This document contains no calculations or measurements, only machine-learned estimates of what each named method would give. Some random noise has been added.

Note that the surrogate HSE binding energy for neutral defects (isolated defects minus complex) for Ru_Si-Na_i in Si-I is 1.4 eV.
For the binding energy of the complex (neutral defects, positive = bound) of an Al–Li defect pair (AlSi–LiSi) in elemental silicon, surrogate HSE yields 1.2 eV.
Question: For Br on Ge's site next to Sc on Ge's site in zinc-blende SiGe (F-43m, an ordered alloy), what is the binding energy for neutral defects (> 0 is attractive) in surrogate HSE? Answer: 1.1 eV.
What does surrogate HSE give for the binding energy (positive if they attract) (between neutral defects) of Br on a lattice site complexed with Mn on a lattice site in diamond cubic Si (#227)? about 2.1 eV.
Within surrogate HSE, the pairing energy (> 0 is attractive) for neutral defects for Sb on Ge's site next to interstitial W in zinc-blende SiGe (F-43m, an ordered alloy) comes to -0.05 eV.
For Au on Si's site next to Hf on Ge's site in zinc-blende SiGe (F-43m, an ordered alloy), surrogate HSE gives the pairing energy for neutral pair from neutral constituents (positive if bound) as 0.95 eV.
Here the binding energy (positive if bound) for neutral defects for the Zr-Pt pair (Zr_Ge–Pt_i) in α-Ge is given by surrogate HSE as 2.4 eV.
The value we adopt for the surrogate HSE E<sub>b</sub> for neutral defects (positive means attraction) of Li on Ge's site next to interstitial Au in diamond-cubic Ge (Fd-3m) is 3.4 eV.
If you need the sequential binding energy (energy with which the preformed neutral cluster holds one further neutral interstitial) for an extra Cr atom between lattice sites attached to a cluster of four In substituted next to a vacancy in diamond cubic Si (Fd-3m), surrogate HSE gives 1.1 eV.
The table lists the surrogate HSE interstitial detachment energy (cost of moving the added interstitial far from the cluster, all species neutral) for one C atom in an interstitial position held at a cluster of three P substituted next to a vacancy in diamond-cubic Ge (Fd-3m) as about 2.27 eV.
Within the surrogate HSE approximation, the association energy for neutral pair from neutral constituents (positive = bound) for a substitutional calcium impurity paired with oxygen at an interstitial site in silicon takes the value 1.45 eV.
If surrogate HSE is used for elemental silicon-I containing interstitial H attached to a vacancy with one Ge on neighbouring lattice sites, the resulting interstitial binding energy (relative to the existing neutral cluster and a distant neutral interstitial, positive if bound) is 2.40 eV.
The surrogate HSE data give the binding energy of the complex for neutral defects (energy cost of separating the pair) for the complex formed by nickel replacing germanium and gold replacing silicon in zinc-blende Si0.5Ge0.5 (alloy with ordered site occupancy) as 0.3 eV.
With exchange and correlation described by surrogate HSE, the complex binding energy (energy cost of separating the pair) for neutral pair from neutral constituents for the gold–zinc complex (Au<sub>Si</sub>–Zn<sub>Ge</sub>) in zinc-blende SiGe (ordered alloy structure) is 0.86 eV.
